Summary
FeHoB$_{2}$O$_{6}$
ML-estimated ε_0: 13
Summary
PCo$_{3}$
ML-estimated elastic constant C44: 91 GPa
Summary
YbMnAs$_{2}$ (P4/nmm, tetragonal)
ML-estimated bulk modulus: 86 gigapascals
Summary
Na$_{2}$PdBr$_{4}$
ML-estimated optical refractive index: 1.83